Learned estimates of DFT results for materials that may not exist (not calculations).

Compound & Space group & System & Functional & Result \\
\hline
Ga2Ni9Sn & P2 & - & ML-DFT (r2SCAN) & interband contribution to ε2 at 3 eV 9 \\
NiGeF6 & R-3 & - & ML-r2SCAN+U & in-plane electron effective mass m*ab 10 m0 \\
In5IrMg2 & I4/mmm & - & ML-DFT (r2SCAN) & E_coh 2.9 eV/atom \\
Co6MoZn & R-3 & - & ML-DFT (r2SCAN) & mean atomic volume 12 Å^3/atom \\
MnIrGa & I-4m2 & - & ML-DFT (r2SCAN) & reflectance at a wavelength of 633 nm 55 % \\
Fm-3m Cs2PtCl6 (100) with a P-3m1 HfSe2 (0001) overlayer & - & - & ML-r2SCAN+rVV10 with HSE06 band edges & conduction band offset ΔEc (positive if lower in the substrate) -1.6 eV \\
La6MnAl12Cu3 & Pnma & - & ML-DFT (r2SCAN) & interband contribution to ε2 at 2 eV 25 \\
Cd2Hf7O16 & R-3 & at 300 K & ML-DFT (r2SCAN) & four-phonon share of heat-carrying phonon scattering in per cent 8 \\
ordered ZrGe0.5Si0.5O4 & C2/m & Ag_i center & ML-r2SCAN, against HSE06's band edges & distance of the deepest charge transition level from the closer band edge 1.8 eV \\
CrCuO6Ru & P42nm & - & ML-DFT (r2SCAN) & phonon contribution to the Helmholtz free energy (T = 50 K) 71 meV/atom \\
ordered CdBaTe0.5Se1.5 & C2 & - & ML-r2SCAN+rVV10 and r2SCAN & largest shear component of the piezoelectric strain tensor 20 pC/N \\
CaLa3Ru & P1 & - & ML-DFT (r2SCAN) & interband contribution to ε2 at 5 eV 4.3 \\
AuMn4Se2S & P2/m & - & ML-r2SCAN+rVV10 & best-axis ρλ 29 ×10⁻¹⁶ Ω m² \\
NdPaB2Ir3Pt5 & P6/mmm & - & ML-DFT (r2SCAN) & 33 component of the elastic stiffness tensor in Voigt notation 382 GPa \\
CsCrS2 & P-3m1 & - & ML-DFT (r2SCAN) & ω_max 346 1/cm \\
GaMg2Zn16 & R3m & - & ML-DFT (r2SCAN) & largest principal plasma frequency 5.8 eV \\